Estimates from a network trained on simulations for possibly hypothetical materials (not simulated directly)

ML-r2SCAN+rVV10 run on bilayer VAgAs2Se6 (remark: this method failed a lab check) finished: reversible work of separation per unit interface area = 0.306 J/m2